# Values estimated by a neural network for materials that may not exist

Si2N2O (010) (Cmc21)/CaMg2N2 (0001) (P-3m1) interface
functional: ML-r2SCAN+rVV10 with HSE06 band edges
valence band offset (Si2N2O relative to CaMg2N2): -1.76 eV

HgCdTe2 (100) (P-4m2) [zincblende (110)]/MgAl2Se4 (0001) (R-3m) interface
functional: ML-r2SCAN+rVV10 with HSE06 band edges
valence band offset (HgCdTe2 relative to MgAl2Se4): 0.24 eV

Ba3In2O6 (001) (I4/mmm)/ZnGeAs2 (100) (I-42d) interface
functional: ML-r2SCAN+rVV10 with HSE06 band edges
valence band offset (Ba3In2O6 relative to ZnGeAs2): -2.15 eV

Ba4Sb2O (001) (I4/mmm)/BaMg2P2 (0001) (P-3m1) interface
functional: ML-r2SCAN+rVV10 with HSE06 band edges
valence band offset (Ba4Sb2O relative to BaMg2P2): 0.72 eV

AgIn5Se8 (001) (P-42m)/SrTiN2 (001) (P4/nmm) interface
functional: ML-r2SCAN+rVV10 with HSE06 band edges
valence band offset (AgIn5Se8 relative to SrTiN2): -1.42 eV

As2Se3 (010) (P21/c)/BaTiO3 (010) (Amm2) interface
functional: ML-r2SCAN+rVV10 with HSE06 band edges
valence band offset (As2Se3 relative to BaTiO3): 1.58 eV

BaTiO3 (210) (P4mm)/PtP2 (100) (Pa-3) interface
functional: ML-r2SCAN+rVV10 with HSE06 band edges
valence band offset (BaTiO3 relative to PtP2): -2.43 eV

AgAuF4 (110) (I4/mcm)/CuCl (110) (F-43m) interface
functional: ML-r2SCAN+rVV10 with HSE06 band edges
valence band offset (AgAuF4 relative to CuCl): -1.01 eV